Predictions of a model fitted to DFT for materials that may not exist (not calculations)

Calculations on melt-quenched amorphous 76.5GeO₂-15.4Al₂O₃-8Y₂O₃ (mol%) with ML-r²SCAN (remark: a learned potential made the glass) yield a predicted gap with tail states of 3.75 eV.
Calculations on F incorporated on the O sublattice in V₂Ca₄O₉ (P2₁) with ML-r²SCAN with HSE06 band edges (remark: further charges may be stable) yield a transition level above valence band (+1/0) of 2.97 eV.
Calculations on amorphous Sb15Si17As19Se49 with ML-r²SCAN+D3 (remark: a learned potential made the glass) yield a predicted gap without tail states of 1.73 eV.
Calculations on ZrSrCsSbO₆ (F-43m) with ML-HSE06 yield a predicted band gap of 5.31 eV.
With ML-r²SCAN on a learned potential's paths, we obtain for Co vacancy (V_Co) diffusion in GaCo₄Hf (F-43m) (path: the easiest) a migration barrier of 0.93 eV.
With ML-r²SCAN, we obtain for Lu₂CaSrO₅ (P-3m1) (at 300 K) an isotopically pure lattice thermal conductivity of 5.2 W/(m K).
With ML-r²SCAN+D3, we obtain for melt-quenched amorphous Ge₄₁As₅Se₄₅S₉ (remark: a learned potential made the glass) a formation energy of -0.15 eV/atom.
With ML-r²SCAN+rVV10 with HSE06 band edges, we obtain for Au(001) on SrO(110) (rock salt structure) an electron barrier of 2.43 eV.
Calculations on a ZrAs contact to Si(111), with interfacial Al with ML-r²SCAN with HSE06 band edges (remark: this method failed a lab check) yield an electron barrier of 0.38 eV.
With ML-r²SCAN, we obtain for melt-quenched amorphous 73TeO₂-27SrO (mol%) (remark: a learned potential made the glass) a formation energy of -1.83 eV/atom.
With an ML model of a learned potential, we obtain for melt-quenched amorphous 41SrO-32SiO₂-27MgO (mol%) a density of 3.58 g/cm³.
Calculations on Cu₄Mn₅Mg₃F₂₄ (P-31c) with ML-r²SCAN+U yield a mean electron mass of 11.1 m_e.
Calculations on As₂S₃Cl (Pbca) with ML-HSE06+D3 yield an energy of formation of -0.24 eV/atom.
Calculations on MoCa₃O₆ (P2₁/c) with ML-r²SCAN yield a mean electron mass of 1.35 m_e.
With ML-r²SCAN, we obtain for a (100)-oriented CoPb₁₅S₃₂ surface (P1) a surface energy of 0.26 J/m2.
With ML-r²SCAN, we obtain for a neutral O vacancy in Ta₂Ti₁₈O₄₁ (C2) (O-rich) a defect formation energy of 2.77 eV.